Machine-learning estimates for materials that may not exist (not first-principles results)

dilithium selenide in #225, I_Se, in the growth that favours it most; ML-r2SCAN+rVV10 with HSE06 band edges (remark: further charges may be stable); formation energy for E_F in the middle of the band gap: -0.24 eV
HInW2O8 in P2/c, W on In's site, in the growth that favours it most; ML-r2SCAN with HSE06 band edges (remark: further charges may be stable); formation energy for E_F in the middle of the band gap: -0.39 eV
BaSi4O9 in #150, Br_O, in the growth that favours it most; ML-r2SCAN with HSE06 band edges (remark: further charges may be stable); formation energy for E_F in the middle of the band gap: 2.70 eV
Sc3Si7Hg3P13 in #24, V_Hg, in the growth that favours it most; ML-r2SCAN with HSE06 band edges (remark: further charges may be stable); formation energy for E_F in the middle of the band gap: 0.68 eV
InAs2S4Cl in C2/m, In on As's site, in the growth that favours it most; ML-r2SCAN+rVV10 with HSE06 band edges (remark: further charges may be stable); formation energy for E_F in the middle of the band gap: 0.45 eV
BiNbO4 in P2/c, Ti on Nb's site; an ML model of the study of a defect (r2SCAN, against HSE06's band edges) (remark: further charges may be stable); defect formation energy (DFE) with E_F at the center of the band gap, under defect-favoring growth conditions: -0.52 eV
X1-lanthanum monosilicate, Si_i, in the growth that favours it most; ML-r2SCAN with HSE06 band edges (remark: further charges may be stable); formation energy for E_F in the middle of the band gap: 1.87 eV
LiCu2AsS4 in #121, S_Li, in the growth that favours it most; ML-r2SCAN+rVV10 with HSE06 band edges (remark: further charges may be stable); formation energy for E_F in the middle of the band gap: 1.78 eV
CrWO6 in #14, H_i; an ML model of the study of a defect (r2SCAN, against HSE06's band edges) (remark: further charges may be stable); defect formation energy (DFE) with E_F at the center of the band gap, under defect-favoring growth conditions: -0.56 eV
calcium zirconium sulfide in #62, Sr_i, in the growth that favours it most; ML-r2SCAN with HSE06 band edges (remark: further charges may be stable); formation energy for E_F in the middle of the band gap: 1.68 eV
Cd2Si2AsP3 in #5, Ge_As, in the growth that favours it most; ML-r2SCAN with HSE06 band edges (remark: further charges may be stable); formation energy for E_F in the middle of the band gap: 0.93 eV
BaSc2S4 in Cmcm, Cr on Sc's site, in the growth that favours it most; ML-r2SCAN with HSE06 band edges (remark: further charges may be stable); formation energy for E_F in the middle of the band gap: 0.65 eV